{"compound": "CaMg7Zn8Se8S8", "space_group": "P42/mnm", "method": "ML-r2SCAN meta-GGA", "formation energy [eV/atom]": -1.24}
{"compound": "tetragonal Ca2HfGa2Si2O9", "space_group": "I4", "method": "ML-r2SCAN meta-GGA", "predicted band gap [eV]": 2.62}
{"compound": "BaAc2O4", "space_group": "R-3m", "method": "ML-r2SCAN meta-GGA", "bulk modulus [GPa]": 96}
{"compound": "non-crystalline (Ta2O5)0.466(Ga2O3)0.259(TiO2)0.276", "method": "ML-r2SCAN meta-GGA", "remark": "a learned potential made the glass", "static dielectric constant": 16.4}